At the ML-r2SCAN level, neutral V$_\text{Si}$ in Nb$_5$Cu$_4$Si$_4$ (space group I4/m) (Si-rich conditions) shows an E$_{form}$ of 3.58 eV.
According to ML-r2SCAN+rVV10 with HSE06 band edges, orthorhombic iron disilicide (010) on an orthorhombic molybdenum trioxide (100) substrate has a valence band discontinuity ΔE$_v$ (positive if higher in FeSi$_2$) of 2.34 eV.
According to ML-r2SCAN+rVV10, Mg2Cd3Sb2S8 (space group P-43m) has an effective mass of electrons of 0.70 m0.
At the ML-r2SCAN+rVV10 level, the indium(101)/dimolybdenum boride (101) interface (remark: this method failed a lab check) shows a W$_{sep}$ of 2.83 J m⁻².